ML-r²SCAN+rVV10 on a learned potential's paths predicts that Mgᵢ migration in Mg₃CdTe₄ in P4̄3m (ion charge: 2, path: the easiest) has a migration barrier of 0.7 eV.